ML-r2SCAN gives the (112̄0) Mg₇Cd₃Po₂S₈ surface (P3̄m1) an ionization energy of 4.53 eV. ML-r²SCAN+rVV10 predicts that the (0 0 1) TaReO₆ surface (P4̄2₁m) has an ionization energy of 8.42 eV. ML-r²SCAN+rVV10 gives the (110) surface of GeS (F-43m) an ionization energy of 5.13 eV. ML-r2SCAN predicts that the (1 0 3) Ca₄ScO₄N surface (I4/mmm) has an ionization energy of 2.62 eV. ML-r2SCAN gives the (210) surface of CaAuAlO4 (P212121) an ionization energy of 5.96 eV. ML-r²SCAN+U+rVV10 gives the (001) surface of Sr2Co3O8 (P-1) an ionization energy of 2.67 eV. ML-r2SCAN gives the (1 0 3) Cs₃Rb₆Hg₂Te₃F₂₅ surface (I4/mmm) an ionization energy of 5.88 eV. ML-r2SCAN predicts that the (0 0 1) TaN₂ surface (I4₁/a) has an ionization energy of 5.20 eV. ML-r²SCAN+rVV10 gives the (1 0 2) MgGa₂GeSb₄ surface (I4̄2m) an ionization energy of 4.83 eV. ML-r2SCAN predicts that the (101̄2) GaBO₃ surface (P3̄1c) has an ionization energy of 7.63 eV. ML-r2SCAN predicts that the (1 0 1) SnO₂ surface (I4₁/amd) has an ionization energy of 7.83 eV. ML-r2SCAN gives the (001) surface of K2MgO2 (Immm) an ionization energy of 1.81 eV. ML-r2SCAN gives the (011̄2) Ag₂SeCl₆ surface (R3̄) an ionization energy of 7.02 eV. ML-r2SCAN gives the (100) surface of SmGa2AlO6 (C2/m) (remark: 4f levels left out) an ionization energy of 6.53 eV. ML-r2SCAN gives the (1 1 1) Ce(AsO₄)Cl surface (C2/m) an ionization energy of 7.90 eV. ML-r²SCAN+rVV10 predicts that the (101̄0) SnGe₅O₁₂ surface (P3̄1m) has an ionization energy of 8.00 eV. ML-r2SCAN gives the (1 0 0) NaNbGe₂O₇ surface (P4bm) an ionization energy of 6.79 eV. ML-r2SCAN predicts that the (1 0 2̄) Ca₂HfSn₂B₄PdO₆ surface (P1̄) has an ionization energy of 4.11 eV. ML-r²SCAN+U gives the (001) surface of CoSnTa2O8 (P-421m) an ionization energy of 6.09 eV. ML-r²SCAN+rVV10 predicts that the (101̄1) KGaO₂ surface (R3̄m) has an ionization energy of 3.67 eV. ML-r2SCAN predicts that the (101̄2) Ga₂MoO₆ surface (P6₃/mmc) has an ionization energy of 7.72 eV. ML-r2SCAN gives the (1 1 2) LiSrAgSiTe₄ surface (I4̄) an ionization energy of 5.20 eV. ML-r2SCAN gives the (0001) AgHgCl₃ surface (R3̄) an ionization energy of 6.99 eV. ML-r2SCAN predicts that the (2 0 1̄) Rb₃La₂YSe₆ surface (C2/m) has an ionization energy of 4.22 eV.